Estimates, from a fitted model

For each compound: ML-estimated formation enthalpy [eV atom⁻¹]; ML-estimated bulk modulus K [GPa]
Rb3Al3BiAuBr18: -1.3 9.3
AlBrO: -2.5 36.7
NaNiF₄: -2.3 45.2
CeSb₃: -0.75 59
HfN₂: -1.3 314
HfTaN3: -1.5 260
Li₄CuO₃: -1.8 81
CBr2: 0.12 9.1
NaH₀.₉F₀.₁: -0.55 24.1
Tl3In2Ag5Se6S4: -0.31 37.2
Mn₅.₉₄Ca₀.₀₆N₅.₄: -0.43 166
ScRh2: -0.66 180
TaAsO₅: -2.3 67
MnCo₃Bi₃O₁₁: -1.4 90
MoSeCl₄: -0.79 12.7
BiPd₃: -0.29 138
ErBi3: -0.46 55
LiZn3: -0.20 60
SiAu₃: -0.03 135
CuI₂: -0.23 17.6
Cu₃Si₂WO₁₀: -2.0 90
OsCl₄: -0.57 14.0
PtBr₄: -0.36 16.3
rhombohedral PrOF: -4.2 124